Estimates, from a fitted model

ML-estimated thermal conductivity λ [W/(m K)]
CeP5, 3.72
CaCd2In3Sb5, 1.16
K5Y5Te10S24, 1.08
OTe, 4.32
LiO4SiTb, 3.05
Sr12FeWI12O10, 1.20
HfNiSb, 11.0
GeSe6Sn2, 1.66